formula & space group & method & result \\
\hline
PbP₂O₆ & P3̄1m & ML-r2SCAN meta-GGA & hole effective mass mp* 0.77 m0 \\
Na₂ZrF₆ (sodium hexafluorozirconate(IV)) & P3̄1m & ML-r2SCAN meta-GGA & hole effective mass mp* 11.7 m0 \\
BaIn₂VF₈ & P1̄ & ML-r²SCAN+U & hole effective mass mp* 4.8 m0 \\
YSc₅N₆ & C2/m & ML-r²SCAN, averaged at 300 K, over all directions & ⟨mh*⟩ 0.48 m0 \\